Within ML-r²SCAN, KHSeO4 in P212121 (remark: without LO-TO splitting) is found to have a highest phonon wavenumber at q = 0 (without LO–TO splitting) of 2908 cm⁻¹.
Mg vacancy hopping in magnesium metavanadate in C222 (ion charge: 2, path: the easiest) was studied in ML-r2SCAN on a learned potential's paths, where its migration energy equals 1.20 eV.
non-crystalline Zr14.2P10.1Hf7.3O68.4 was studied in ML-r2SCAN+rVV10 (remark: a learned potential made the glass), where its E_form equals -3.29 eV/atom.
Within an ML model of a dielectric-dependent hybrid + SOC, β-Al0.75Ga1.25O3/β-Al1.5Ga0.5O3, pseudomorphic on β-Al1.25In0.25Ga0.5O3(001) (remark: this method failed a lab check) is found to have a valence band offset of β-Al0.75Ga1.25O3 with respect to β-Al1.5Ga0.5O3 of 0.23 eV.
Within ML-HSE06, GdInGa2Mo4O16 in P-1 is found to have a predicted band gap of 2.05 eV.
Within ML-r2SCAN+rVV10, the (110) surface of SrY2Sb2 in P4/mbm is found to have a workfunction of 2.84 eV.
Fm-3m Rh(100) on I-42m Cu2CdSnS4(001) was studied in ML-r2SCAN+rVV10 with HSE06 band edges (remark: this method failed a lab check), where its Schottky barrier height for electrons equals 0.37 eV.
Within ML-r²SCAN, Ga4CdPtNb2 in Amm2 is found to have an elastic shear modulus of 63 GPa.